Calculated results with some random noise added

m-HfO2, complex of strontium on the hafnium site and a H_i interstitial by approximate HSE06 => binding energy (positive if they attract) (Sr_Hf(-2) + H_i(+1) → Sr_Hf–H_i(-1)) 0.72 eV